Formula & Space group & Functional & Estimated Eg^dir [eV] \\
\hline
GaNa3K3O4F & P6_3mc, No. 186 & ML-DFT (r2SCAN) & 2.98 \\